Machine-learning estimates, not calculations

| Formula | Method | Remark | Work of separation [J/m²] |
|---|---|---|---|
| R-3m Sr2NBr(0001) on Cmcm La3TaO7(110) | surrogate r2SCAN+rVV10 | - | 0.8 |
| Fd-3m YNi2(110) on R-3m B(01-12) | surrogate r2SCAN+rVV10 | this method failed a lab check: work of separation | 4.3 |
| ScB₂(11-20)/In(001) interface | surrogate r2SCAN+rVV10 | - | 2 |
| YGa₂(10-11)/Ge₂Sb₂Te₅(0001) interface | surrogate r2SCAN+rVV10 | this method failed a lab check: work of separation | 0.8 |
| LaZn(100)/NbRh₃(100) interface | surrogate r2SCAN+rVV10 | - | 4.4 |
| I4/mmm HfH2(101) on P4/nmm ZrS(001) | surrogate r2SCAN+rVV10 | - | 1 |
| Pt₂Si(100)/CaCN₂(11-20) interface | surrogate r2SCAN+rVV10 | this method failed a lab check: work of separation | 0.9 |
| Mo₃Ga(111)/PdGe(011) interface | surrogate r2SCAN+rVV10 | - | 3.7 |
| Ca(001) on top of rhombohedral perovskite-type LaAlO₃(11−20) | surrogate r2SCAN+rVV10 | this method failed a lab check: a work of adhesion's change between two substrates | 1.1 |
| Be(10-10)/SnO₂(110) interface | surrogate r2SCAN+rVV10 | this method failed a lab check: work of separation | 2.1 |
| BaMoO₃(100)/GaAs(100) interface | surrogate r2SCAN+rVV10 | this method failed a lab check: work of separation | 1.6 |
| Pnma Pd3B(010) on Pm-3m NbIr3(110) | surrogate r2SCAN+rVV10 | - | 4 |